Formula, Space group, Method, Remark, Result
K4CdAsP, Cm, ML-HSE, -, clamped-ion dielectric permittivity ε(∞) 4.96
WSi2N4 monolayer/Co (0001) interface, -, ML-r2SCAN+rVV10 with HSE06 band edges, this method failed a lab check, φ_Bn 1.01 eV